compound  space group  method  free-carrier plasma energy without interband screening [eV]
AlPt5Au2  #55  ML-r²SCAN  4.05
Ca6Nb2Ga11Co8Ir  #2  ML-r²SCAN  1.95
Sc2Mn3Co  #166  ML-r²SCAN  3.04
Zr8Ga2C3Ba3  #123  ML-r²SCAN  2.34
NbPdNi2  Pmmn  ML-r²SCAN  3.62
Pd8Cu2In  C2/m  ML-r²SCAN  3.98
V4SiNi2Sn2Ge  P3m1  ML-r²SCAN  1.44
Zn3Mn2In3  #189  ML-r²SCAN  5.04